Values estimated by a neural network for known or invented materials.

- In0.25Ga0.75As0.8125Sb0.1875/ZnSe0.375Te0.625 on InP(110): ML-HSE06 + spin-orbit coupling (remark: this method failed a lab check) valence band discontinuity ΔE$_{v}$ (positive if higher in In$_{0.25}$Ga$_{0.75}$As$_{0.8125}$Sb$_{0.1875}$) 0.51 eV
- GaSb$_{0.625}$P$_{0.375}$/Al$_{0.625}$In$_{0.375}$As interface, strained to InP (001): ML-HSE06 + spin-orbit coupling (remark: this method failed a lab check) valence band discontinuity ΔE$_{v}$ (positive if higher in GaP$_{0.375}$Sb$_{0.625}$) 0.70 eV
- GaP$_{0.6875}$As$_{0.3125}$/GaP$_{0.8125}$As$_{0.1875}$ interface, strained to GaAs (110): ML-HSE06 + spin-orbit coupling (remark: this method failed a lab check) valence band discontinuity ΔE$_{v}$ (positive if higher in GaAs$_{0.3125}$P$_{0.6875}$) 0.04 eV
- Ge/Si0.0625Ge0.9375 on Si(001): ML-HSE06 + spin-orbit coupling (remark: this method failed a lab check) valence band discontinuity ΔE$_{v}$ (positive if higher in Ge) 0.07 eV